Machine-learning estimates, not calculations

polar orthorhombic hafnium oxide in Pca21, In substitutional on Hf next to a Ta substitutional on Hf
functional: estimated hybrid DFT (HSE06)
binding energy of the complex (positive means attraction) for (In_{Hf}-Ta_{Hf})^{••} formed from In_{Hf}^{•} + Ta_{Hf}^{•}: -0.01 eV